# Learned estimates of DFT results for materials that may not exist (not simulated directly)

At the ML-r2SCAN+rVV10 level, Cr$_{2}$CdPSe$_{4}$S$_{2}$(101) surface [P$\bar{1}$] shows an ionization potential of 5.4 eV.

According to ML-DFT-r2SCAN, BiNiO$_{3}$(20$\bar{2}$5) surface [R3] has an ionization potential of 5.4 eV.

At the ML-DFT-r2SCAN level, BiTaO$_{4}$(110) surface [P$\bar{4}$2$_{1}$m] shows an ionization potential of 6.7 eV.

According to ML-DFT-r2SCAN, CuVS$_{2}$(0001) surface [P6$_{3}$/mmc] has an ionization potential of 4.5 eV.

According to ML-r2SCAN+rVV10, Al$_{3}$SbP$_{2}$(116) surface [P$\bar{4}$m2] has an ionization potential of 5.4 eV.

According to ML-DFT-r2SCAN, K$_{3}$PO$_{4}$(100) surface [Imm2] has an ionization potential of 3.9 eV.

According to ML-r2SCAN+rVV10, BAgCl$_{4}$(111) surface [P4/nbm] has an ionization potential of 7.0 eV.

At the ML-r2SCAN+rVV10 level, Re$_{2}$SbS$_{4}$I$_{2}$(001) surface [P$\bar{1}$] shows an ionization potential of 5.7 eV.

According to ML-DFT-r2SCAN, AgBi$_{3}$Te$_{5}$(10$\bar{1}$) surface [C2/m] has an ionization potential of 4.8 eV.

At the ML-r2SCAN+rVV10 level, Ba$_{2}$CaBi$_{6}$Te$_{12}$(001) surface [P$\bar{1}$] shows an ionization potential of 5.3 eV.

According to ML-r2SCAN+rVV10, NH$_{4}$CdCl$_{3}$(100) surface [Pnma] has an ionization potential of 7.4 eV.

According to ML-DFT-r2SCAN, the (011) surface of Mg3(LaO3)2 [Pnnm] has an ionization potential of 5.0 eV.